Rough figures, taken from calculations and perturbed at random

Q: What does approximate DFT-HSE06 give for the (Y_Al + N_O) complex in α-Al2O3 (R-3c) (remark: N_O–Y_Al(+4) may not be converged; the host may rearrange around N_O–Y_Al(+3); the host may rearrange around N_O–Y_Al(+4))?
A: The (4+/3+) charge transition level above the VBM is 0.57 eV.

Q: What does approximate DFT-HSE06 give for the (Sn_Hf + La_Hf) complex in monoclinic HfO2 (P21/c)?
A: The acceptor ionization energy (0/1-) is 1.37 eV.